formula & space group & case & theory & vacuum work function [eV] \\
\hline
Ti₃P & #167 & (112̄6) surface & ML-DFT-r2SCAN & 3.63 \\
Co₉Ge₄B₂ & #121 & (110) surface & ML-DFT-r2SCAN & 4.80 \\